# Machine-learning estimates for known or invented materials

ML-r2SCAN+rVV10 run on a-Sr–Al–Y–O–N (26.6 at.% Sr, 12 at.% Al, 11.5 at.% Y, 25.4 at.% O and 24.4 at.% N) (remark: a learned potential made the glass) finished: formation energy = -2.20 eV/atom
ML-r2SCAN+rVV10 run on C14H8Ag2N8 in P-1 finished: effective hole mass = 4.9 mₑ